ordered In$_{1.5}$Al$_{0.5}$O$_{3}$ (R-3), La substitutional on In
functional: ML-r²SCAN with HSE06 band edges
remark: further charges may be stable
trap depth E$_{c}$ − E$_{t}$ (0/-): 0.01 eV

MgAg$_{2}$SnSe$_{4}$ (I222), missing Ag atom
functional: ML-r²SCAN+rVV10 with HSE06 band edges
remark: further charges may be stable
trap depth E$_{c}$ − E$_{t}$ (0/-): 1.00 eV

Sm$_{2}$Ti$_{2}$O$_{5}$S$_{2}$ (I4/mmm), Cr substitutional on Ti
functional: ML-HSE
remark: further charges may be stable; 4f levels left out
trap depth E$_{c}$ − E$_{t}$ (0/-): 1.43 eV

zincblende AlSb, Cd substitutional on Al
functional: ML-HSE
remark: further charges may be stable
trap depth E$_{c}$ − E$_{t}$ (0/-): 1.71 eV

Sc$_{2}$O$_{2}$S (P6$_{3}$/mmc), Mg substitutional on Sc
functional: ML-r²SCAN with HSE06 band edges
remark: further charges may be stable
trap depth E$_{c}$ − E$_{t}$ (0/-): 2.90 eV

La3NiGeS7 (P1), Mo on La's site
functional: ML-HSE
remark: further charges may be stable
trap depth E$_{c}$ − E$_{t}$ (0/-): 0.75 eV

NaZnP (P4/nmm), Cr on Zn's site
functional: ML-HSE
remark: further charges may be stable
trap depth E$_{c}$ − E$_{t}$ (0/-): 0.73 eV

Ge(SeO$_{3}$)$_{2}$ (P2$_{1}$/c), N substitutional on O
functional: ML-DD-RSH-CAM
remark: further charges may be stable
trap depth E$_{c}$ − E$_{t}$ (0/-): 3.83 eV

Bi$_{25}$GaO$_{39}$ (P1), Ni substitutional on Ga
functional: ML-HSE
remark: further charges may be stable
trap depth E$_{c}$ − E$_{t}$ (0/-): 1.79 eV

BaAlF$_{5}$ (P2$_{1}$/c), K substitutional on Ba
functional: ML-HSE
remark: further charges may be stable
trap depth E$_{c}$ − E$_{t}$ (0/-): 6.90 eV

Sr2InGaS5 (Cmc21), In on Sr's site
functional: ML-r²SCAN+rVV10 with HSE06 band edges
remark: further charges may be stable
trap depth E$_{c}$ − E$_{t}$ (0/-): 0.94 eV

SrZr(PO$_{4}$)$_{2}$ (P-1), Mo substitutional on Zr
functional: ML-r²SCAN with HSE06 band edges
remark: further charges may be stable
trap depth E$_{c}$ − E$_{t}$ (0/-): 2.40 eV

CaGaAlS$_{4}$ (Cmcm), Te substitutional on S
functional: ML-HSE
remark: further charges may be stable
trap depth E$_{c}$ − E$_{t}$ (0/-): 0.08 eV

K$_{2}$P$_{18}$Pt (Pmn2$_{1}$), missing Pt atom
functional: ML-r²SCAN+rVV10 with HSE06 band edges
remark: further charges may be stable
trap depth E$_{c}$ − E$_{t}$ (0/-): 1.01 eV

Th2Se5 (Pbcn), Ge on Se's site
functional: ML-HSE
remark: further charges may be stable
trap depth E$_{c}$ − E$_{t}$ (0/-): 1.02 eV

CaCdHg2Se4 (P2/m), Ca vacancy
functional: ML-r²SCAN+rVV10 with HSE06 band edges
remark: further charges may be stable
trap depth E$_{c}$ − E$_{t}$ (0/-): 0.76 eV

C10H9BrN4S (P-1), N vacancy
functional: ML-DD-RSH-CAM
remark: further charges may be stable
trap depth E$_{c}$ − E$_{t}$ (0/-): 1.44 eV

MgSrAg$_{2}$Te$_{2}$F$_{2}$ (P4mm), Cr substitutional on Sr
functional: ML-HSE
remark: further charges may be stable
trap depth E$_{c}$ − E$_{t}$ (0/-): 0.89 eV

trirutile ZnTa$_{2}$O$_{6}$, Li substitutional on Zn
functional: ML-HSE
remark: further charges may be stable
trap depth E$_{c}$ − E$_{t}$ (0/-): 3.93 eV

ordered In$_{0.2}$Al$_{0.8}$Sb (Imm2), La substitutional on In
functional: ML-r²SCAN+rVV10 with HSE06 band edges
remark: further charges may be stable
trap depth E$_{c}$ − E$_{t}$ (0/-): 0.13 eV

MgPt$_{3}$O$_{6}$ (Cmmm), N substitutional on O
functional: ML-r²SCAN with HSE06 band edges
remark: further charges may be stable
trap depth E$_{c}$ − E$_{t}$ (0/-): 0.86 eV

Cs$_{2}$Ag$_{4}$S$_{3}$ (C2/m), missing Ag atom
functional: ML-HSE
remark: further charges may be stable
trap depth E$_{c}$ − E$_{t}$ (0/-): 0.99 eV

CsMoPbO$_{2}$ (P2$_{1}$), missing O atom
functional: ML-r²SCAN+rVV10 with HSE06 band edges
remark: further charges may be stable
trap depth E$_{c}$ − E$_{t}$ (0/-): 0.33 eV

WOF4 (I4), O on F's site
functional: ML-r²SCAN+rVV10 with HSE06 band edges
remark: further charges may be stable
trap depth E$_{c}$ − E$_{t}$ (0/-): 2.84 eV